Every entry in this file is a machine-learned estimate of what the listed functional would return, not a calculated or measured result. Some random noise has been added.

Going by ML-r2SCAN meta-GGA, the segregation energy per atom (most stable interface position minus a position inside the semiconductor) for the B_Si substitutional defect at the interface of Si(110) with an overlayer of PdSi (MnP type) (remark: an idealized interface) should be -0.67 eV.
For one Zr atom in an interstitial position at the buried interface of amorphous Ga$_{0.7}$La$_{0.3}$O$_{1.5}$-covered Si(001) (remark: an idealized interface; a learned potential made the glass), we find the ML-r2SCAN meta-GGA solute segregation energy (energy with the dopant at its preferred interface site less that with it in the semiconductor) to be about -3.4 eV.
Within ML-r2SCAN meta-GGA, the interfacial segregation energy (energy at the preferred interface site, taking the semiconductor interior as zero) for Sb occupying one Si site at the boundary between SiGe(001) and a film of NiGe (remark: an idealized interface) comes to -1.1 eV.
The table lists the ML-r2SCAN meta-GGA segregation energy (dopant energy at the best interface site minus that inside the semiconductor) for the B_Si substitutional defect at the TiB/Si(110) interface (remark: an idealized interface) as about -1.5 eV.
With exchange and correlation described by ML-r2SCAN meta-GGA, the segregation energy (minimum dopant energy over interface sites minus its energy within the semiconductor) for the Cu interstitial sitting between the Ni film and the Si(001) surface (remark: an idealized interface) is -1.90 eV.
The short answer is that the ML-r2SCAN meta-GGA interfacial dopant segregation energy for an interstitial C atom where Sb meets Si(111) (remark: an idealized interface) is -1.8 eV.
Using ML-r2SCAN meta-GGA, we find that the interfacial segregation energy (energy at the preferred interface site, taking the semiconductor interior as zero) for the Cd/Si(110) interface with Al at an interstitial site (remark: an idealized interface) is -1.7 eV.
If ML-r2SCAN meta-GGA is used for NiSi$_{2}$ (fluorite type) on Ge(001) with C substituting for Ge at the interface (remark: an idealized interface), the resulting energy of segregation (dopant at the optimal interface site minus dopant in the semiconductor) is -0.2 eV.
